Estimated by a model fitted to DFT

ML-predicted r²SCAN+rVV10 run on TiSi2(021) [Cmcm]/hexagonal Si3N4(10-10) stack (remark: this method failed a lab check: work of separation) finished: work of separation per unit area = 2 J/m^2